## Imma Zn₂GeO₄(001) [spinel (100)] covered by Fm3̄m KCl(100)
ML-r2SCAN+rVV10 results
remark: this method failed a lab check
work per unit area to separate the interface into two free surfaces: 0.65 J m⁻²

## Fm-3m Li2S(110) on Pnnm PtO2(110)
ML-r2SCAN+rVV10 results
remark: this method failed a lab check
work per unit area to separate the interface into two free surfaces: 1.86 J m⁻²

## Cmcm SnSe(010) covered by Fd3̄m Ti₂C(100)
ML-r2SCAN+rVV10 results
remark: this method failed a lab check
work per unit area to separate the interface into two free surfaces: 1.71 J m⁻²

## C2/c Cu₆Sn₅(001) covered by C2/m BiSe₂(100)
ML-r2SCAN+rVV10 results
remark: this method failed a lab check
work per unit area to separate the interface into two free surfaces: 1.21 J m⁻²